Estimates for ideal, clean interfaces

ML-predicted r2SCAN+rVV10 run on orthorhombic PdSe2(001) covered by cubic VH2(110) (remark: this method failed a lab check: work of separation) finished: interfacial work of separation = 1.33 J/m^2
ML-predicted r2SCAN+rVV10 run on trigonal SrMg2N2(0001) covered by cubic GaSb(100) finished: interfacial work of separation = 1.05 J/m^2
ML-predicted r2SCAN+rVV10 run on Im-3m Na(110) on Pnma Co2Si(101) finished: interfacial work of separation = 1.57 J/m^2
ML-predicted r2SCAN+rVV10 run on hexagonal Tm(0001) covered by monoclinic Co2Al9(011) finished: interfacial work of separation = 3.16 J/m^2
ML-predicted r2SCAN+rVV10 run on Sc(0001) on ZnF2(100) (rutile structure) (remark: this method has passed no lab check, and failed one on pairs that react) finished: interfacial work of separation = 3.34 J/m^2
ML-predicted r2SCAN+rVV10 run on cubic AgI(110) covered by cubic BaZrO3(110) finished: interfacial work of separation = 0.57 J/m^2
ML-predicted r2SCAN+rVV10 run on tetragonal ZrAl3(001) covered by orthorhombic CuSe2(101) finished: interfacial work of separation = 2.39 J/m^2
ML-predicted r2SCAN+rVV10 run on orthorhombic PdSi(101) covered by tetragonal Ta3B2(110) finished: interfacial work of separation = 4.35 J/m^2
ML-predicted r2SCAN+rVV10 run on P63/mmc LiO(11-20) on Fd-3m MgSc2S4(110) finished: interfacial work of separation = 1.17 J/m^2
ML-predicted r2SCAN+rVV10 run on Bi(0001) on YB-ended YB2(11−21) (aluminium diboride structure) (remark: this method has passed no lab check, and failed one on pairs that react) finished: interfacial work of separation = 0.98 J/m^2
ML-predicted r2SCAN+rVV10 run on P63/mmc Ti(0001) on Cmcm ZrGe2(010) finished: interfacial work of separation = 4.5 J/m^2
ML-predicted r2SCAN+rVV10 run on rhombohedral Sb2TeSe2(0001) covered by hexagonal LaCu2(0001) (remark: this method failed a lab check: work of separation) finished: interfacial work of separation = 1.54 J/m^2